Surrogate-model predictions for real and hypothetical materials (not first-principles results):

## RbAgMgS2 (Cmme, orthorhombic)
ML-r2SCAN + SOC results
r2SCAN gap with the coupling: 2.6 eV

## MgHgGe2N4 (I-4, tetragonal)
ML-r2SCAN + SOC results
r2SCAN gap with the coupling: 1.2 eV